crystal; space group; system; theory; remark; result
Pt3Sn(111) in contact with spinel-type ZnGa2O4(001); -; -; ML-r²SCAN+rVV10; this method failed a lab check; interfacial cleavage energy 1.23 J/m²
Mg4Te5O4F5; C2; Mg migration by the interstitial mechanism, charge: 2, path: the easiest; ML-r²SCAN on a learned potential's paths; -; migration energy 1.05 eV